# Learned estimates of DFT results for known or invented materials

At the ML-r2SCAN with HSE06 band edges level, an Au5Sn/4H-SiC(000-1) Schottky contact (remark: this method failed a lab check) shows an electron barrier of 1.24 eV. At the ML-r2SCAN with HSE06 band edges level, a TiSb/c-BN(001) Schottky contact (remark: this method failed a lab check) shows an electron barrier of 2.97 eV. According to ML-r2SCAN with HSE06 band edges, a Ti2Ga3/Ge(110) Schottky contact (remark: this method failed a lab check) has an electron barrier of 0.48 eV. According to ML-r2SCAN with HSE06 band edges, a V3Pd/AlGaN2(10-10) Schottky contact (remark: this method failed a lab check) has an electron barrier of 1.60 eV. At the ML-r2SCAN with HSE06 band edges level, a HfSi/GaN(10-10) Schottky contact (remark: this method failed a lab check) shows an electron barrier of 0.70 eV. According to ML-r2SCAN with HSE06 band edges, NbPt2 on AlGaSb2(001) (remark: this method failed a lab check) has an electron barrier of 0.54 eV. At the ML-r2SCAN with HSE06 band edges level, a Ta3Sn/ZnO(10-10) Schottky contact (remark: this method failed a lab check) shows an electron barrier of -0.14 eV. According to ML-r2SCAN with HSE06 band edges, a Nb3In/GaP(001) Schottky contact (remark: this method failed a lab check) has an electron barrier of 1.09 eV. According to ML-r2SCAN with HSE06 band edges, a Mo2B/GaSb(001) Schottky contact (remark: this method failed a lab check) has an electron barrier of 0.41 eV. According to ML-r2SCAN with HSE06 band edges, PdSn on 6H-SiC(000-1) (remark: this method failed a lab check) has an electron barrier of 1.21 eV. At the ML-r2SCAN with HSE06 band edges level, a MoNi3/AlGaAs2(110) Schottky contact (remark: this method failed a lab check) shows an electron barrier of 0.83 eV. At the ML-r2SCAN with HSE06 band edges level, a ScZn/SiGe(110) Schottky contact (remark: this method failed a lab check) shows an electron barrier of 0.46 eV. According to ML-r2SCAN with HSE06 band edges, Co2Si on 6H-SiC(0001) (remark: this method failed a lab check) has an electron barrier of 1.18 eV. At the ML-r2SCAN with HSE06 band edges level, a VZn3/InAlAs2(001) Schottky contact (remark: this method failed a lab check) shows an electron barrier of 0.61 eV. At the ML-r2SCAN with HSE06 band edges level, HfSi2 on GaN(000-1) (remark: this method failed a lab check) shows an electron barrier of 0.90 eV. At the ML-r2SCAN with HSE06 band edges level, a Cu2As/CdSe(0001) Schottky contact (remark: this method failed a lab check) shows an electron barrier of 0.01 eV. At the ML-r2SCAN with HSE06 band edges level, a TiB2/α-Ga2O3(0001) Schottky contact (remark: this method failed a lab check) shows an electron barrier of 0.01 eV. At the ML-r2SCAN with HSE06 band edges level, a Zr3Au/AlP(001) Schottky contact (remark: this method failed a lab check) shows an electron barrier of 0.38 eV. According to ML-r2SCAN with HSE06 band edges, a TiIr3/InGaAs2(110) Schottky contact (remark: this method failed a lab check) has an electron barrier of -0.09 eV. At the ML-r2SCAN with HSE06 band edges level, a NbS/GaAs(001) Schottky contact (remark: this method failed a lab check) shows an electron barrier of 0.72 eV. According to ML-r2SCAN with HSE06 band edges, an ErAu/Si(001) Schottky contact (remark: this method failed a lab check; 4f levels left out) has an electron barrier of 0.14 eV. At the ML-r2SCAN with HSE06 band edges level, a Nb3Pb/InAs(001) Schottky contact (remark: this method failed a lab check) shows an electron barrier of -0.38 eV. At the ML-r2SCAN with HSE06 band edges level, a ZrH/AlGaN2(0001) Schottky contact (remark: this method failed a lab check) shows an electron barrier of 1.03 eV. According to ML-r2SCAN with HSE06 band edges, a NiGa/ZnO(10-10) Schottky contact (remark: this method failed a lab check) has an electron barrier of 0.03 eV.